Estimated by a model fitted to DFT

Compound & Space group & Case & Theory & Result \\
\hline
β-trisilicon tetranitride & - & (Ti$_{Si}$ + Y$_{Si}$) complex & estimated HSE06 & binding energy (positive if they attract) (Ti_Si(0) + Y_Si(0) → Ti_Si–Y_Si(0)) 0.25 eV \\
Y2O3 & Ia-3 & As migration by the interstitial mechanism, bixbyite, charge +1 & ML-predicted r2SCAN & migration barrier 1.2 eV \\